{"formula": "amorphous Zr–B (13 at.% Zr and 87 at.% B)", "xc": "ML-r²SCAN", "remark": "a learned potential made the glass", "material density [g/cm^3]": 5.21}
{"formula": "amorphous Ta55Si31Hf14 oxide", "xc": "ML-r2SCAN+rVV10", "remark": "a learned potential made the glass", "material density [g/cm^3]": 6.06}
{"formula": "amorphous Bi–Zr–As–Se (29 at.% Bi, 21 at.% Zr, 19 at.% As and 31 at.% Se)", "xc": "ML-r2SCAN+rVV10", "remark": "a learned potential made the glass", "material density [g/cm^3]": 6.50}
{"formula": "amorphous Fe–Al–Co–B (31 at.% Fe, 26 at.% Al, 12 at.% Co and 31 at.% B)", "xc": "ML-r²SCAN", "remark": "a learned potential made the glass", "material density [g/cm^3]": 5.68}